monoclinic calcium molybdenum oxide Ca2Mo3O8 (Cm); ML-r²SCAN+rVV10 (remark: without LO-TO splitting); ω_max(Γ) 716 cm⁻¹
orthorhombic lithium calcium tin telluride Li12Ca6SnTe13 (Ima2); ML-r²SCAN+rVV10 (remark: without LO-TO splitting); ω_max(Γ) 375 cm⁻¹